Approximate values: calculated results with some random noise added.

Evaluating the electron barrier for I4/mcm Mo5Si3(101) on top of P4/ncc Sr3SiO5(110) (remark: this method failed a lab check: a barrier's change between two metals on one substrate) with approximate r²SCAN+rVV10 with HSE06 band edges gives about 2.5 eV.
Within approximate r²SCAN with HSE06 band edges, the electron barrier for LaSi2 on top of GaAs(100) (remark: this method failed a lab check: a barrier's change between two contacts on one III–V crystal; this method failed a lab check: a barrier's change between two nitrides or other such compounds on Si or Ge) comes to about -0.08 eV.
Approximate r²SCAN with HSE06 band edges predicts the electron barrier for Mg5Ga2 on top of SiGe(100) (remark: this method failed its lab check) to be about 0.79 eV.
The approximate r²SCAN with HSE06 band edges value of the electron barrier for Hf5Si3 on top of 4H-SiC(000-1) (remark: this method failed its lab check) is about 0.66 eV.
In the case of P6/mmm TaB2(10-11) on top of Fm-3m NiO(100) (remark: this method failed a lab check: a barrier's change between two metals on one substrate), the electron barrier from approximate r²SCAN+rVV10 with HSE06 band edges is 2.30 eV.
In the approximate r²SCAN with HSE06 band edges description of Nb5Si3 on top of GaN(000-1) (remark: this method failed its lab check), the electron barrier is 0.46 eV.
The electron barrier for P63/mmc V2AlC(0001) on top of Fm-3m Ar(100) (remark: this method failed a lab check: a barrier's change between two metals on one substrate), according to approximate r²SCAN+rVV10 with HSE06 band edges, is 3.46 eV.
Density functional theory with approximate r²SCAN+rVV10 with HSE06 band edges puts the electron barrier for Ag(001) deposited on rutile-structured GeO2(101) at 0.83 eV.
According to approximate r²SCAN+rVV10 with HSE06 band edges, the electron barrier for Pt(111) deposited on HfSiO4(100) equals about 3.11 eV.
Note on MoN on top of SiGe(100) (remark: this method failed its lab check): electron barrier with approximate r²SCAN with HSE06 band edges is about 0.66 eV.
Based on approximate r²SCAN+rVV10 with HSE06 band edges, the electron barrier for Tl(0001) deposited on KBr(001) is estimated at about 2.22 eV.
Going by approximate r²SCAN with hybrid band edges, the electron barrier for a film of a-ZrO2 on 3C-SiC (remark: a learned potential made the glass; this method failed its lab check) should be 2.2 eV.
The approximate r²SCAN with HSE06 band edges functional places the electron barrier for ScRh on BP(001) (remark: this method failed its lab check) at about 0.6 eV.
The value we adopt for the approximate r²SCAN with HSE06 band edges electron barrier of NbNi3 on AlSb(110) (remark: this method failed its lab check) is about 1.3 eV.
The approximate r²SCAN+rVV10 with HSE06 band edges number for the electron barrier of Rh(001) deposited on Y2Si2O7(111) is about 3.0 eV.
